Predictions of a model fitted to DFT for real and hypothetical materials (not first-principles results).

[ML-r2SCAN+rVV10] Pb3Sb8S15 (C2/c): predicted smallest direct gap = 1.66 eV
[ML-r2SCAN+rVV10] Cs3CuS2 (R-3c): predicted smallest direct gap = 2.25 eV
[ML-HSE06] RbAgPbF6 (P312): predicted smallest direct gap = 2.95 eV
[ML-HSE06] CsK2Zn2Cl7 (I4/mmm): predicted smallest direct gap = 4.80 eV
[ML-r2SCAN+rVV10] BaSnSb2Se6 (C2/c): predicted smallest direct gap = 0.95 eV
[ML-r2SCAN+rVV10] K2LiCdBr5 (Fd-3m): predicted smallest direct gap = 3.17 eV
[ML-r2SCAN+U] Li2MoO4 (P-1): predicted smallest direct gap = 4.60 eV
[ML-HSE06] NaLi3CaGd4Mg3Hf4S16F8 (C2): predicted smallest direct gap = 3.14 eV
[ML-HSE06] MgZnGaAsO4F3 (C2/c): predicted smallest direct gap = 3.70 eV
[ML-HSE06] TiSnF6 (C2): predicted smallest direct gap = 4.25 eV
[ML-r²SCAN] LuYAl2O6 (Pmc21): predicted smallest direct gap = 6.32 eV
[ML-r2SCAN+U] Sr2Ni3Fe8Nb2O22 (C2/m): predicted smallest direct gap = 1.99 eV